Machine-learning estimates, not calculations

I41/amd Mo2N(001) on P-6m2 ZrTe(10-10)
functional: ML-r2SCAN+rVV10
work of interfacial separation: 1.3 J m-2

Ge(111) (Fd-3m)/CdS(0001)B (P63mc) stack
functional: ML-r2SCAN+rVV10
work of interfacial separation: 1.4 J m-2

PdSi(101) (Pnma)/NbRu(101) (P4/mmm) stack
functional: ML-r2SCAN+rVV10
work of interfacial separation: 3.5 J m-2

Pt3Si(11-1) (C2/m)/BaMoO3(100) (Pm-3m) stack
functional: ML-r2SCAN+rVV10
work of interfacial separation: 1.8 J m-2

Sb(0001) in contact with Mo2C(101)
functional: ML-r2SCAN+rVV10
remark: this method has passed no lab check, and failed one on pairs that react
work of separation (WoS): 2 J m-2

CuTe(001) (Pmmn)/SnO2(101) (P42/mnm) stack
functional: ML-r2SCAN+rVV10
remark: this method failed a lab check: work of separation
work of interfacial separation: 0.4 J m-2

Y4C5(010) (Pbam)/CuMnAs(001) (P4/nmm) stack
functional: ML-r2SCAN+rVV10
work of interfacial separation: 2.6 J m-2

Cu(100) (Fm-3m)/CuAl2(101) (I4/mcm) stack
functional: ML-r2SCAN+rVV10
work of interfacial separation: 2.9 J m-2

PdHg(111) (P4/mmm)/RbLaS2(10-14) (R-3m) stack
functional: ML-r2SCAN+rVV10
remark: this method failed a lab check: work of separation
work of interfacial separation: 1.1 J m-2

Zr2Si(001) (I4/mcm)/NbN(10-12) (P-6m2) stack
functional: ML-r2SCAN+rVV10
work of interfacial separation: 4.8 J m-2

AlAs(110) (F-43m)/LiBr(110) (Fm-3m) stack
functional: ML-r2SCAN+rVV10
work of interfacial separation: 0.8 J m-2

P6/mmm LaZn5(0001) on Fd-3m LaRu2(111)
functional: ML-r2SCAN+rVV10
work of interfacial separation: 3 J m-2

TaN(10-10) (P-6m2)/YAg(110) (Pm-3m) stack
functional: ML-r2SCAN+rVV10
work of interfacial separation: 2.4 J m-2

I-42d ZnSiAs2(100) on P-4m2 AlInP2(001) [zincblende (100)]
functional: ML-r2SCAN+rVV10
work of interfacial separation: 0.8 J m-2

F-43m AlAs(110) on P-3m1 CaMg2As2(10-11)
functional: ML-r2SCAN+rVV10
work of interfacial separation: 0.5 J m-2

Pt(100) (Fm-3m)/Sr2NI(0001) (R-3m) stack
functional: ML-r2SCAN+rVV10
remark: this method failed a lab check: work of separation
work of interfacial separation: 0.8 J m-2

ZrTe(10-10) (P-6m2)/YGe3(010) (Cmcm) stack
functional: ML-r2SCAN+rVV10
work of interfacial separation: 1.9 J m-2

C2/c Cu6Sn5(110) on I4/mmm WSi2(101)
functional: ML-r2SCAN+rVV10
work of interfacial separation: 2.3 J m-2

ScSi(111) (Cmcm)/InVO4(010) (Cmcm) stack
functional: ML-r2SCAN+rVV10
remark: this method failed a lab check: work of separation
work of interfacial separation: 1.8 J m-2

Ag(110) (Fm-3m)/TiSi2(010) (Cmcm) stack
functional: ML-r2SCAN+rVV10
work of interfacial separation: 2 J m-2

Fd-3m Si(100) on Cmce Bi2TeO6(010)
functional: ML-r2SCAN+rVV10
work of interfacial separation: 3.4 J m-2

SrNbO3(100) (Pnma)/ZrSi2(021) (Cmcm) stack
functional: ML-r2SCAN+rVV10
work of interfacial separation: 2.1 J m-2

Fe(110) on NaF(001) (rock salt structure)
functional: ML-r2SCAN+rVV10
remark: this method failed a lab check: a work of adhesion's change between two substrates
work of separation (WoS): 0.5 J m-2

MoB2(10-14) (R-3m)/LiNbO2(0001) (P63/mmc) stack
functional: ML-r2SCAN+rVV10
remark: this method failed a lab check: work of separation
work of interfacial separation: 1.1 J m-2